A neutral missing B atom in CuZr2B2 (Cmmm) (at the B-rich extreme) was studied in ML-r²SCAN, where its formation energy E_f equals 2.58 eV.

Within ML-r2SCAN+rVV10, a neutral missing Bi atom in Bi4GeTe7 (P-3m1) (at the Bi-rich extreme) is found to have a formation energy E_f of 1.70 eV.